Estimates for ideal, clean interfaces

Calculations on P6/mmm LaGa2(10-12) on Pm-3m TiRu(110) with ML-predicted r²SCAN+rVV10 yield a work of separation W_sep of 2.95 J m-2.
With ML-predicted r²SCAN+rVV10, we obtain for P63/mmc Cd(0001) on P-6m2 NbN(10-10) a work of separation W_sep of 1 J m-2.
With ML-predicted r²SCAN+rVV10, we obtain for ZrH2(101) [I4/mmm] grown on HfSi(001) [Pnma] a work of separation W_sep of 2.1 J m-2.
With ML-predicted r²SCAN+rVV10, we obtain for HfIr3(111) [Pm-3m] grown on Fe2O3(01-12) [R-3c] (remark: this method failed a lab check: work of separation) a work of separation W_sep of 2.51 J m-2.
Calculations on La10Si8O3(10-10) [P6/mmm] grown on Sc3InN(100) [Pm-3m] with ML-predicted r²SCAN+rVV10 yield a work of separation W_sep of 2.37 J m-2.
Calculations on CuAl2(211) [I4/mcm] grown on Zr5Si3(10-11) [P63/mcm] with ML-predicted r²SCAN+rVV10 yield a work of separation W_sep of 3.32 J m-2.
With ML-predicted r²SCAN+rVV10, we obtain for CuAl2(110) [I4/mcm] grown on BeO(11-20) [P63mc] (remark: this method failed a lab check: work of separation) a work of separation W_sep of 0.65 J m-2.
Calculations on Lu(10-11) [P63/mmc] grown on CrB(111) [Cmcm] with ML-predicted r²SCAN+rVV10 yield a work of separation W_sep of 3.84 J m-2.
Calculations on NbB2(11-20) [P6/mmm] grown on Ga2O3(100) [C2/m] with ML-predicted r²SCAN+rVV10 (remark: this method failed a lab check: work of separation) yield a work of separation W_sep of 0.98 J m-2.
Calculations on TaMoN(001) [P4/nmm] grown on Al(110) [Fm-3m] with ML-predicted r²SCAN+rVV10 yield a work of separation W_sep of 1.35 J m-2.
Calculations on Cmcm BaZnOS(011) on Pnnm Bi2O2S(021) with ML-predicted r²SCAN+rVV10 yield a work of separation W_sep of 1.08 J m-2.
With ML-predicted r²SCAN+rVV10, we obtain for Sr2Ru3O10(10-1) [C2/m] grown on KMgH3(110) [Pm-3m] (remark: this method failed a lab check: work of separation) a work of separation W_sep of 2.09 J m-2.